# Estimates from a network trained on simulations for known or invented materials

With ML-r2SCAN with hybrid band edges, we obtain for amorphous Mg0.7Ga0.3O1.15 on SiGe3 (remark: a learned potential made the glass; this method failed a lab check) a conduction-band offset ΔEc (Mg₀.₇Ga₀.₃O₁.₁₅ minus SiGe₃) of 1.34 eV.

Calculations on a-Si–La–Hf–O–N (25.3 at.% Si, 10.8 at.% La, 4 at.% Hf, 29.9 at.% O and 29.9 at.% N) with ML-r2SCAN+rVV10 (remark: a learned potential made the glass) yield a Young's modulus (Y) of 119 GPa.

With ML-DD-RSH-CAM, we obtain for the V_P defect in InZnPSe (R3m, rhombohedral) (remark: further charges may be stable) an ε(0/−1) − Ev of 1.38 eV.

With ML-r2SCAN meta-GGA, we obtain for Y₄As₂PSe (P2/m, monoclinic) a plasma energy of 3.92 eV.

Calculations on the Pm_Mg defect in Zn₂MgS₃ (Imm2, orthorhombic) with ML-HSE06 hybrid DFT (remark: further charges may be stable; 4f levels left out) yield an ε(+1/0) − Ev of 3.47 eV.

With ML-r2SCAN meta-GGA, we obtain for ThLa₃C₃N₂ (I4̄m2, tetragonal) a direction-averaged coefficient of linear thermal expansion (CLTE) at room temperature of 8.5 ppm/°C.

With ML-r2SCAN meta-GGA, we obtain for Al₄Y₄Ca (P2₁/m, monoclinic) a bulk modulus of 54 GPa.

Calculations on SrGe2O5 (P-1) with ML-r2SCAN meta-GGA yield an enthalpy of formation of -2.25 eV/atom.

Calculations on Zr2Ti4Nb4Pd7 (Pmm2) with ML-r2SCAN meta-GGA yield an enthalpy of formation of -0.43 eV/atom.

Calculations on Fd-3m LuIr2(100) on Pmn21 Cu3AsS4(010) with ML-r2SCAN+rVV10 with HSE06 band edges (remark: this method failed a lab check) yield an n-type SBH of 0.39 eV.

With ML-r2SCAN with HSE06 band edges, we obtain for TiOs on H-terminated diamond(111) (remark: this method failed a lab check) an n-type SBH of 4.55 eV.

With ML-r2SCAN meta-GGA, we obtain for KHoO2 (I41/amd) a Tr(κL)/3 of the isotopically pure material at room temperature (BTE, r2SCAN functional) of 7.1 W/m·K.

Calculations on an isolated Ni solute atom in body-centered tetragonal In with ML-r2SCAN meta-GGA yield a solution energy referenced to the solute's elemental chemical potential of 0.95 eV.

With ML-r2SCAN+rVV10, we obtain for P2/c GdTaO4(010) on P-4m2 AlInAs2(100) [zincblende (110)] (remark: this method failed a lab check) a separation work of 0.73 J m⁻².

Calculations on a Fm3̄m SrO(100)/P2₁/m V₂O₅(001) junction, coincidence cell 2 with ML-r2SCAN+rVV10 with HSE06 band edges yield a valence band offset of SrO with respect to V₂O₅ of 1.65 eV.

Calculations on a Pnma LaYO₃(100)/Fm3̄m PbSe(110) junction with ML-r2SCAN+rVV10 with HSE06 band edges yield a valence band offset of LaYO₃ with respect to PbSe of -2.51 eV.

Calculations on Fm-3m Pd(111) on P63mc GaN(11-20) with ML-r2SCAN+rVV10 with HSE06 band edges (remark: this method failed a lab check) yield an n-type SBH of 1.49 eV.

With ML-r2SCAN+rVV10 with HSE06 band edges, we obtain for Bi₂Se₃ monolayer/VS₂ (remark: this method failed a lab check) an n-type SBH of 0.09 eV.

Calculations on the (111̄) TaLaO₄ surface (P2/c, monoclinic) (from the bulk band edges) with ML-r2SCAN meta-GGA yield an IP of 7.08 eV.

With an ML model of a dielectric-dependent hybrid with spin–orbit coupling, we obtain for SrHfO3/Ba0.5Pb0.5TiO3 on KTa0.5Nb0.5O3(001) (remark: this method failed a lab check) a valence band offset of SrHfO₃ with respect to Ba₀.₅Pb₀.₅TiO₃ of -1.35 eV.

Calculations on the (221) surface of ScZnTi2 (P4/mmm) with ML-r2SCAN meta-GGA yield a γ_surf of 1.69 J m⁻².

With ML-r2SCAN+rVV10, we obtain for Cu₃Ag₃P₂S₈ (P1, triclinic) a rigidity modulus of 22.8 GPa.

Calculations on the (101̄1) Mo₂Bi₃Sc₇O₂₄ surface (P3̄m1, trigonal) with ML-r2SCAN meta-GGA yield an IP of 7.02 eV.

Calculations on La₂TaCsO₆ (Pmn2₁, orthorhombic) with ML-r2SCAN meta-GGA yield a bulk modulus of 94 GPa.